Rough figures, taken from calculations and perturbed at random

ZnTe (space group F-43m), P on Te's site next to a vacancy of Te by approximate HSE06 (remark: the host may rearrange around P_Te–v_Te(-1); P_Te–v_Te can rearrange into a lower defect) → +1/-1 level relative to the VBM 2.17 eV
BN (space group F-43m), As interstitial in the -1 charge state, zinc-blende by approximate r2SCAN → migration energy (in all three dimensions) 7.15 eV
Ge-I, interstitial O next to interstitial O by approximate HSE06 → binding energy (positive if they attract) (Fermi level at mid-gap) 0.86 eV
sinoite (Si2N2O), substitutional B on the Si sublattice beside B replacing a Si atom by approximate HSE06 (remark: the host may rearrange around B_Si–B_Si(0)) → transition level above valence band (0/-1) 1.37 eV
MgO, Hf interstitial in the +4 charge state, rock-salt by approximate r2SCAN (remark: 1 of the search's elastic bands or relaxations gave no result, which could hide a lower path; r2SCAN's barrier changed by +1.18 eV from the smaller supercell to the larger, so it may not be converged in the cell's size; In r2SCAN another form that isn't compact lies up to 0.4 eV below the one that the barrier counts from) → migration barrier (in all three dimensions) 4.09 eV
InGaZnO4 (space group P2/m), nearest-neighbour configuration of the V_In defect and the Hf_In substitutional defect, an ordered alloy by approximate HSE06 (remark: Hf_In–v_In can rearrange into a lower defect) → binding energy (positive if they attract) (Fermi level at the conduction band's bottom) 1.42 eV
cubic BAs (space group F-43m), nearest-neighbour configuration of a vacant B site and a single As vacancy by approximate HSE06 (remark: v_As–v_B can rearrange into a lower defect) → ε(+1/0) measured down from the conduction band edge 1.87 eV
α-Al2O3, F_O-F_O pair by approximate HSE06 → binding energy (positive if they attract) (F_O(-1) + F_O(+1) → F_O–F_O(0)) 1.31 eV
zinc-blende InP, Se_P substitutional defect and the P vacancy side by side by approximate HSE06 → fixed-charge binding energy for Se_P(+1) + v_P(+1) → Se_P–v_P(+2) 0.08 eV
bixbyite Sc2O3, 1NN complex of N occupying one O site with one Si atom in place of a host Sc atom by approximate HSE06 → stabilization energy of the pair in N_O(+3) + Si_Sc(+1) → N_O–Si_Sc(+4) 1.09 eV
4H-SiC (space group P63mc), boron replacing a carbon atom next to boron in place of one carbon atom by approximate HSE06 → transition level above valence band (-1/-2) 2.12 eV
YOF (space group R-3m), silicon hopping via vacancies, rhombohedral, on Y's site, paired with a vacancy of Y, charge -2 by approximate r2SCAN → migration energy (within the (0 0 1) plane) 2.64 eV
zinc-blende ZnS (space group F-43m), Cl on the S site next to a H atom at an interstitial site by approximate HSE06 → binding energy at E_F = mid-gap 0.04 eV
alpha-GaN, complex of the In_Ga substitutional defect and the C_Ga substitutional defect at nearest-neighbour separation by approximate HSE06 → pair binding energy at total charge +2 0.2 eV
monoclinic ZrO2, C_O-C_O complex by approximate HSE06 (remark: C_O–C_O(+6) may not be converged; a level of C_O–C_O may be missing) → binding energy (positive if they attract) (C_O(+3) + C_O(+3) → C_O–C_O(+6)) 2.49 eV
fluorite CaF2, -2 state of Ni substituting Ca and migrating via a Ca vacancy, unpaired electrons: 2 by approximate HSE06 → rate-limiting migration barrier (in all three dimensions) 1.91 eV